Surrogate-model predictions

Fm-3m Mg2Ge(110) on R-3m KErTe2(10-14) was studied in ML-predicted r²SCAN+rVV10, where its work of separation equals 0.86 J m-2. Within ML-predicted r²SCAN+rVV10, Fm-3m ThN(100) on Fm-3m Pb(100) is found to have a work of separation of 1.51 J m-2. Within ML-predicted r²SCAN+rVV10, TiAl3-type NbGa₃(101) grown on trigonal ZrS₂(0001) (remark: this method failed a lab check: work of separation) is found to have a work of separation of 0.79 J m-2. orthorhombic Pd₃Te₂(010) grown on orthorhombic IrGe(001) was studied in ML-predicted r²SCAN+rVV10, where its work of separation equals 2.2 J m-2. cubic Rb₂Se(110) grown on tetragonal InGaP₂(100) [zincblende (110)] was studied in ML-predicted r²SCAN+rVV10, where its work of separation equals 0.7 J m-2. Within ML-predicted r²SCAN+rVV10, cubic Rb₂SnCl₆(110) grown on cubic antiperovskite Sr₃BiN(110) is found to have a work of separation of 1.08 J m-2. Within ML-predicted r²SCAN+rVV10, cubic Ir(111) grown on triclinic Mg₂V₂O₇(010) (remark: this method failed a lab check: work of separation) is found to have a work of separation of 1.1 J m-2. Pm-3m LuPd(110) on P4/mcc TaTe4(100) was studied in ML-predicted r²SCAN+rVV10, where its work of separation equals 1.55 J m-2. body-centered cubic Li(100) grown on orthorhombic NiSi(001) was studied in ML-predicted r²SCAN+rVV10, where its work of separation equals 2.37 J m-2. Fm-3m Al(111) on Pnma SnSe(100) was studied in ML-predicted r²SCAN+rVV10 (remark: this method failed a lab check: work of separation), where its work of separation equals 0.59 J m-2. R-3m CuRhO2(01-12) on Cmce Ba2PdF6(100) was studied in ML-predicted r²SCAN+rVV10, where its work of separation equals 1.36 J m-2. Within ML-predicted r²SCAN+rVV10, antifluorite Ir₂P(110) grown on orthorhombic Sr₂Ta₂O₇(010) (remark: this method failed a lab check: work of separation) is found to have a work of separation of 1.08 J m-2. Within ML-predicted r²SCAN+rVV10, Mn5Si3-type Y₅Si₃(0001) grown on trigonal SrMg₂Sb₂(0001) (remark: this method failed a lab check: work of separation) is found to have a work of separation of 2.13 J m-2. Within ML-predicted r²SCAN+rVV10, CsCl-type TiTc(100) grown on cubic NbO(100) is found to have a work of separation of 6.69 J m-2. t-HfO₂(100) grown on chalcopyrite CuInTe₂(110) was studied in ML-predicted r²SCAN+rVV10, where its work of separation equals 0.63 J m-2. P6/mmm HfB2(10-11) on Pm-3m SrTl(100) was studied in ML-predicted r²SCAN+rVV10, where its work of separation equals 1.92 J m-2. rhombohedral RbTbSe₂(101̄4) grown on orthorhombic Ag₂GeO₃(011) was studied in ML-predicted r²SCAN+rVV10, where its work of separation equals 1.2 J m-2. fcc Cu(111) grown on trigonal CdAs₂O₆(101̄0) was studied in ML-predicted r²SCAN+rVV10 (remark: this method failed a lab check: work of separation), where its work of separation equals 1.77 J m-2. Within ML-predicted r²SCAN+rVV10, orthorhombic Y₃TaO₇(110) grown on rhombohedral Bi₂GeTe₄(0001) is found to have a work of separation of 0.36 J m-2. hexagonal Ru(0001) grown on cubic Ag₂O(110) was studied in ML-predicted r²SCAN+rVV10 (remark: this method failed a lab check: work of separation), where its work of separation equals 3.14 J m-2. orthorhombic perovskite GdGaO₃(100) grown on orthorhombic TlF(100) was studied in ML-predicted r²SCAN+rVV10, where its work of separation equals 0.53 J m-2. Within ML-predicted r²SCAN+rVV10, SiO₂(110) (rutile structure) covered by K(110) (remark: this method failed a lab check: a work of adhesion's change between two substrates) is found to have a work of separation of 0.89 J m-2. cubic Mg₃NF₃(100) grown on spinel ZnCr₂O₄(100) was studied in ML-predicted r²SCAN+rVV10, where its work of separation equals 1.71 J m-2. Pm-3m PaIr3(100) on Fm-3m Na2O(111) was studied in ML-predicted r²SCAN+rVV10 (remark: this method failed a lab check: work of separation), where its work of separation equals 1.18 J m-2.